Properties predicted by machine learning for real and hypothetical materials (not calculations).

| formula | space group | case | functional | surface energy [J/m²] |
|---|---|---|---|---|
| Ti3InN | Pm-3m | (111) surface | ML-r2SCAN | 1.93 |
| AgCu3TiTe4 | P-43m | (100) surface | ML-r2SCAN+rVV10 | 0.55 |
| C₁₂H₁₁Cl₂HgNOS | P-1 | (-112) face | ML-r2SCAN | 0.05 |
| monoclinic Ba₂CuSi₂O₇ | - | (001) face | ML-r2SCAN | 0.81 |
| Bi3GaTe6 | P-3m1 | (11-20) surface | ML-r2SCAN | 0.27 |
| C1 Sn1 | P-3m1 | (01-13) face | ML-r2SCAN | 0.85 |
| Bi1 Li5 O1 | P2₁/c | (120) face | ML-r2SCAN | 0.53 |
| Al1 In2 Y1 | I4/mmm | (100) face | ML-r2SCAN | 0.90 |